Neural-network predictions for possibly hypothetical materials:

ML-DFT-r2SCAN run on La3Pd2Ti (space group Cmmm, no. 65) finished: 700–1350 nm absorption cross section per volume of a sphere in water in the small-particle limit = 4.8 μm²/μm³
ML-DFT-r2SCAN run on InTiRhS4 (space group Imma) finished: Young's modulus = 85 GPa
ML-DFT-r2SCAN run on Fe5MnRh6 (space group Cmmm, no. 65) finished: smallest intraband plasma frequency = 4.6 eV
ML-r2SCAN+rVV10 with HSE06 band edges run on Pnma BaH2(100) on F-43m CdS(111)A finished: barrier height for electrons going from the substrate to the film = 1.9 eV
ML-DFT-r2SCAN run on BiS6Y3 (space group Ia-3, no. 206) finished: maximum phonon wavenumber = 335 cm⁻¹
ML-DFT-r2SCAN run on ordered Zr0.5Ti0.5Cu2 (space group P4/mmm, no. 123) finished: CIELAB lightness L* = 78
ML-HSE06+SOC run on interface of InxGa1−xAs (x = 0.5) with InxAl1−xAs (x = 0.625) on GaSb(001) finished: predicted band gap Eg of the second layer = 0.8 eV
ML-DFT-r2SCAN run on BaC4Li4N4 (space group C2, no. 5), at 300 K finished: κph = 1.7 W/(m·K)